Wherever a method is named below, the value is a machine-learned estimate of what it would give, not a calculation or measurement. Some random noise has been added.

The value we adopt for the estimated HSE06 binding energy (energy released on pairing) for neutral defects of a ruthenium–palladium defect pair (Ru_Mo–Pd_i) in molybdenite (molybdenum(IV) sulfide) (P6_3/mmc, #194) is 1.0 eV.
With estimated HSE06, the association energy (neutral pair from neutral constituents, positive = bound) for a F substitutional on As paired with a Sc substitutional on B in zinc blende boron arsenide is about 3.45 eV.
For the binding energy (positive if they attract) (between neutral defects) for the S_As-Sb_Ga complex in CuAu-I ordered As2GaIn (alloy with ordered site occupancy), the estimated HSE06 value is 0.8 eV.
Density functional theory with estimated HSE06 puts the E<sub>b</sub> (positive means attraction) for neutral defects for the H<sub>i</sub>-Na<sub>i</sub> associate in hexagonal lanthanum sesquioxide at 1.18 eV.
The estimated HSE06 value of the binding energy (positive if they attract) (between neutral defects) for Br on O's site next to interstitial Al in rutile TiO2 (P42/mnm) is -0.96 eV.
Entry for a complex of a B substitutional on Zr and a vacant Zr site in ordered Hf0.5Zr0.5O2 (Pc, no. 7, ordered alloy): estimated HSE06 binding energy Eb for neutral defects (energy released on pairing) = 0.4 eV.
With exchange and correlation described by estimated HSE06, the binding energy (positive if they attract) (between neutral defects) for Mg on Mo's site next to interstitial Pt in 2H-MoS2 (P63/mmc) is about 1.3 eV.
The predicted binding energy (positive if they attract) (between neutral defects) for Ge on La's site next to interstitial Cu in rhombohedral LaAlO3 (R-3c), using estimated HSE06, is about 3.2 eV.
Checked the estimated HSE06 binding energy (positive if they attract) (between neutral defects) for the Ca(Ce)–C(i) complex in fluorite CeO2 and got about 1.6 eV.
